# Properties predicted by machine learning for possibly hypothetical materials (not simulated directly)

| Crystal | Symmetry | System | Theory | Remark | Result |
|---|---|---|---|---|---|
| junction between Al₀.₆₈₇₅Ga₀.₃₁₂₅P₀.₃₇₅Sb₀.₆₂₅ and cadmium selenide on InP(110) | - | - | ML-HSE06 with spin–orbit coupling | this method failed a lab check | hole barrier from the first layer into the second 0.94 eV |
| (100)-oriented monoclinic AtMo₂NbTe₅ surface | #14 | - | ML-r2SCAN | - | ionization energy 4.79 eV |
| triclinic AlBr₄CCuO | #2 | - | ML-HSE06 | - | electronic permittivity 2.85 |
| (112̄0)-oriented rhombohedral AlCd₃PSe₃ surface | #160 | - | ML-r2SCAN | - | ionization energy 5.88 eV |
| GdMn3V4O12 | Im-3 | - | ML-r²SCAN+U | - | predicted band gap 0.22 eV |
| Zn2Mo(NH3)4(CN)8 | Fdd2 | - | ML-r²SCAN+rVV10 | - | hole mass 14.0 m_e |
| amorphous C65Ti35 oxynitride with 7% N | - | - | ML-r²SCAN+rVV10 | a learned potential made the glass | formation energy -2.40 eV/atom |
| tetragonal Cd₃MgTe₄ | #121 | Al_Mg center | ML-r²SCAN+rVV10 with HSE06 band edges | further charges may be stable | transition level above valence band (+1/0) 1.99 eV |